These calculated values have been blurred a little, so none is exact

| Crystal | Symmetry | System | Theory | Remark | Result |
|---|---|---|---|---|---|
| o-hafnium dioxide | No. 29 | (Si_Hf–V_O) defect complex | approximate HSE | - | transition level above valence band (-1/-2) 5.05 eV |
| 4H-silicon carbide | - | (O_C–Sc_Si) defect complex | approximate HSE | - | binding energy (positive if they attract) (O_C(+2) + Sc_Si(-1) → O_C–Sc_Si(+1)) 2.5 eV |
| diamond cubic silicon | - | (Bi_Si–Ga_Si) defect complex | approximate HSE | - | binding energy (positive if they attract) (Fermi level at mid-gap) 0.57 eV |
| c-boron nitride | - | (O_N–Si_B) defect complex | approximate HSE | - | binding energy (positive if they attract) (Fermi level at the valence band's top) -1.06 eV |
| InGaZnO4 (IGZO) | No. 10 | (Al_Ga–O_i) defect complex, alloy in an ordered configuration | approximate HSE | - | binding energy (positive if they attract) (Fermi level at mid-gap) 0 eV |
| zinc-blende indium(III) phosphide | No. 216 | (Se_P–V_P) defect complex | approximate HSE | - | binding energy (positive if they attract) (Se_P(+1) + v_P(+1) → Se_P–v_P(+2)) -0.45 eV |
| α-Al2O3 | R-3c | Cl on O's site next to interstitial O | approximate HSE | - | binding energy (positive if they attract) (Fermi level at mid-gap) 0.84 eV |
| fcc platinum | No. 225 | interstitial boron diffusion | approximate r²SCAN | - | migration barrier (in all three dimensions) 0.95 eV |
| A-type lanthanum(III) oxide | - | (Sr_La–V_O) defect complex | approximate HSE | - | transition level above valence band (-1/-3) 5.51 eV |
| monoclinic zirconium oxide | No. 14 | interstitial fluorine diffusion, singly positive | approximate HSE | The r2SCAN search in 96 sites also met a path whose top is at only about 1.8 eV; The lowest form's or the saddle's largest moves, in the smaller cell and then in HSE06, add up to over 0.8 Å, so HSE06's value is less sure; At the highest saddle the closed shell isn't the lowest electronic state; If the spin changes on the way, to 2 unpaired electrons, the barrier in r2SCAN could be as low as 1.91 eV | migration barrier (within the (1 0 0) plane) 2.49 eV |
| bixbyite yttrium(III) oxide | No. 206 | interstitial indium diffusion, singly positive | approximate r²SCAN | - | migration barrier (in all three dimensions) 1.1 eV |
| periclase (magnesia) | - | (Al_Mg–B_Mg) defect complex | approximate HSE | Al_Mg–B_Mg(-1) has rearranged away from the named sites; Al_Mg–B_Mg(-3) can rearrange into a lower defect; Al_Mg–B_Mg(-3) has rearranged away from the named sites; the host may rearrange around Al_Mg–B_Mg(-3); some electrons of Al_Mg–B_Mg(-3) may be the host's own; Al_Mg–B_Mg can rearrange into a lower defect | transition level above valence band (-1/-3) 5.95 eV |